- Ca5As2S2 [C2/m]: ML-r²SCAN mean longitudinal polar phonon 30.4 meV
- CdCl2F8 [I-4]: ML-r²SCAN mean longitudinal polar phonon 35.0 meV
- BaNdNbCdO6 [P-1]: ML-r²SCAN mean longitudinal polar phonon 62.5 meV
- In4Ag4Te3Se2S3 [P21]: ML-r2SCAN+rVV10 and r2SCAN mean longitudinal polar phonon 21.5 meV